# Predictions of a model fitted to DFT for real and hypothetical materials (not simulated directly)

NiPd<sub>3</sub>Ti<sub>2</sub> (P4mm, no. 99) was studied in ML-DFT-r2SCAN, where its plasma frequency equals 3.59 eV.
Within ML-DFT-r2SCAN, the (103) surface of CuTi<sub>2</sub>O<sub>4</sub> (I4/mmm, no. 139) is found to have an electron work function of 4.38 eV.
SnPbSe<sub>3</sub> (Cc, no. 9) (temperature: 300) was studied in ML-DFT-r2SCAN, where its direction-averaged phonon thermal conductivity of the isotopically pure crystal at 300 K from the Boltzmann transport equation with r2SCAN equals 0.40 W/(m·K).
PdS(110) (P4<sub>2</sub>/m) on top of LaLuO<sub>3</sub>(001) (Pnma) was studied in ML-r²SCAN+rVV10 with HSE06 band edges, where its valence band step from the substrate to the film equals 0.94 eV.
Within ML-DFT-r2SCAN, VHoO<sub>4</sub> (Cmcm, no. 63) is found to have a direction-averaged phonon thermal conductivity of the isotopically pure crystal at 300 K from the Boltzmann transport equation with r2SCAN of 6.5 W/(m·K).
Within ML-DFT-r2SCAN, Ga<sub>3</sub>Ta<sub>2</sub>La<sub>3</sub>O<sub>14</sub> (Pnma, no. 62) (at 300 K) is found to have a lattice thermal conductivity κ<sub>l</sub> in the absence of isotopic disorder of 2.86 W/(m·K).
ScCu2Sn2 (I4/mmm) was studied in ML-DFT-PBEsol, where its electron-phonon resistivity at 300 K equals 20.1 micro-ohm cm.
Within ML-HSE06+SOC, GaAs/GaSb on In0.3Ga0.7As(001) (remark: this method failed a lab check) is found to have a conduction band step from the first layer to the second layer of 0.47 eV.
Within ML-HSE06+SOC, the Sn/InGaAs (In content 25%) heterojunction on Al<sub>0.875</sub>Ga<sub>0.125</sub>As(001) (remark: this method failed a lab check) is found to have a valence band step from the second layer to the first layer of 0.61 eV.
Within ML-DFT-r2SCAN, CaZn<sub>3</sub>Cu<sub>4</sub>Ge<sub>2</sub>Pt (Cm, no. 8) is found to have a B<sub>0</sub> of 107 GPa.
Within ML-DFT-r2SCAN, Fe3Al on amorphous ZrO2 (remark: a learned potential made the glass) is found to have a rigid work of separation of 2.31 J m⁻².
SrBrCl (C2/m, no. 12) was studied in ML-DFT-HSE06, where its predicted band gap E<sub>g</sub> equals 6.02 eV.